A fitted model's guesses for known or invented materials (not simulated directly)

[ML-r2SCAN with HSE06 band edges] AgGaV2O7 (space group P-1), vanadium monovacancy, at the chemical potential limit most favorable to the defect (remark: further charges may be stable): formation energy with Fermi level in mid gap = 4.42 eV
[ML-HSE06] fergusonite HoNbO4: static dielectric constant = 19.4
[ML-PBEsol] BaCaMgTe3 (space group P2/m), (201) surface: surface energy = 0.36 J/m²
[ML-r2SCAN+rVV10 with HSE06 band edges] cubic CdSe (110)/Ag2SO4 (011): valence offset (film less substrate) = 0.91 eV
[ML-r2SCAN] La3Mg3IrPt2 (space group P-62m): shear modulus = 26.2 GPa
[ML-r2SCAN+rVV10] PbIn2GeTe4 (space group Pm): mean lattice thermal conductivity with one isotope of each element at 300 K by the Boltzmann equation in r2SCAN = 0.80 W/(m K)
[ML-RPBE] Ca7Zn7Cu10 (001) (space group C2/m): adsorption energy of O by RPBE = -1.45 eV
[ML-r2SCAN] AgAlTeAu (space group P21/m): formation energy = -0.21 eV per atom
[ML-r2SCAN with hybrid band edges] amorphous Sn0.8Zr0.2O2 on GaN (remark: a learned potential made the glass; this method failed a lab check): electron barrier = -0.73 eV
[ML-r2SCAN] NaZnP (space group P63/mmc), temperature: 300: mean lattice thermal conductivity with one isotope of each element at 300 K by the Boltzmann equation in r2SCAN = 4.9 W/(m K)
[ML-r2SCAN+rVV10 with HSE06 band edges] TbAsO4 (110)/Si (111), lattice match 4 (remark: 4f levels left out): valence offset (film less substrate) = -4.23 eV
[ML-r2SCAN+rVV10] amorphous Ag96S4 oxide (remark: a learned potential made the glass): formation energy = -0.44 eV/atom
[ML-r2SCAN] SrZrTi2O7 (space group C2): electron effective mass = 4.8 electron masses
[ML-r2SCAN] LiNbFeGe (space group P21/c): electron effective mass = 0.84 electron masses
[ML-r2SCAN+rVV10 with HSE06 band edges] 1L α-In2Se3 (tetrahedral In down)/As (0001) interface (remark: this method failed a lab check): electron barrier = 0.57 eV
[ML-HSE06] LiTiSiN3 (space group Cmmm): predicted band gap = 1.26 eV
[ML-r2SCAN+rVV10] glassy boron lanthanum oxide (La/(B+La) = 0.2) (remark: a learned potential made the glass): Young's modulus = 58 GPa
[ML-r2SCAN+rVV10] glassy HfSrOx (Hf:Sr = 79:21) (remark: a learned potential made the glass): density = 8.31 g/cm³
[ML-r2SCAN+rVV10 with HSE06 band edges] interface between Pd (001) and NaTaO3 (120): electron barrier = 0.82 eV
[ML-r2SCAN+rVV10] glassy Si-Sr-Ta-O-N (cation ratio Si:Sr:Ta = 62:20:18, N/(N+O) = 0.4) (remark: a learned potential made the glass): formation energy = -2.28 eV/atom
[ML-r2SCAN+rVV10] glassy Al-Hf-O-N (cation ratio Al:Hf = 78:22, N/(N+O) = 0.47) (remark: a learned potential made the glass): formation energy = -2.39 eV/atom
[ML-r2SCAN+rVV10] ordered K0.5Na0.5LaBr4 (space group P2/m): hole mass = 4.9 m_e
[ML-HSE06] Ag3TaTe2S2 (space group Cmm2), Ta monovacancy (remark: further charges may be stable): transition level above valence band (0/-1) = 0.83 eV
[ML-LDA] ZrTiVMn3 (space group P63mc): bulk modulus = 211 GPa
[an ML model of a dielectric-dependent hybrid with spin–orbit coupling] AgNbO3/PbTiO3 heterojunction on KTaO3(001) (remark: this method failed a lab check): hole barrier from the first layer into the second = -0.30 eV
[ML-r2SCAN] TaN/ZnTe (110) contact: interface energy = -0.23 J/m²
[ML-r2SCAN with HSE06 band edges] Yb3Ge5 on 3C-SiC(110) (remark: this method failed a lab check): electron barrier = 0.60 eV
[ML-r2SCAN+rVV10] Mg3GeTe5 (space group P42/mnm): formation energy = -0.62 eV per atom
[an ML model of a dielectric-dependent hybrid with spin–orbit coupling] β-Al0.75Ga1.25O3/β-Al1.25Ga0.75O3 heterojunction on β-Al1.5In0.5O3(010) (remark: this method failed a lab check): electron barrier from the first layer into the second = 0.52 eV
[ML-HSE06] Nb3O7Br (space group Pnma): predicted band gap = 2.80 eV
[ML-r2SCAN+rVV10] NaGaTeSe (space group Cc): hole mass = 0.61 m_e
[ML-r2SCAN] amorphous Al62Mg30Si8 oxide (remark: a learned potential made the glass): static dielectric constant = 8.4